crystal, symmetry, functional, Δn (long-wavelength limit)
CsPaRuO5, C2/c, ML-r2SCAN shifted to the HSE06 gap, 0.33
CsLi8Zn3Hg3P7, Pmm2, ML-r2SCAN+rVV10 shifted to the HSE06 gap, 0.135
MnFe7(AsO4)8, Pm, ML-r2SCAN+U shifted to the HSE06 gap, 0.047
Ba8NiSn5, I-4, ML-r2SCAN shifted to the HSE06 gap + SOC, 0.29
C15H9F5N2O, P1, ML-r2SCAN+rVV10 shifted to the HSE06 gap, 0.33
HGa(SO4)2, C2/m, ML-r2SCAN shifted to the HSE06 gap, 0.039
Sr2ZnBiP, P21/m, ML-r2SCAN+rVV10 shifted to the HSE06 gap, 0.63
Wadsley–Roth Nb9VO25, -, ML-r2SCAN shifted to the HSE06 gap, 0.045
Si25H20N2O8, P1, ML-r2SCAN+rVV10 shifted to the HSE06 gap, 0.128
SbAsF8, P21/m, ML-r2SCAN+rVV10 shifted to the HSE06 gap, 0.062
Rb4Ca2Ga3BiAs2Se15, P42, ML-r2SCAN+rVV10 shifted to the HSE06 gap, 0.115
CaLaAgSeS2, Cmcm, ML-r2SCAN shifted to the HSE06 gap, 0.056
Zn2(AsO4)(OH), Pnnm, ML-r2SCAN+U shifted to the HSE06 gap, 0.0183
Li4CaBi2, R-3m, ML-r2SCAN shifted to the HSE06 gap, 0.079
Cs2WSCl5, I4mm, ML-r2SCAN+U+rVV10 shifted to the HSE06 gap, 0.105
Ba2SrGa2O6, P-4, ML-r2SCAN shifted to the HSE06 gap, 0.0252